Crystal  Space group  Method  Theoretical minimum κ_L [W/(m K)]
AlVO3  P21/m  ML-r2SCAN+U  1.9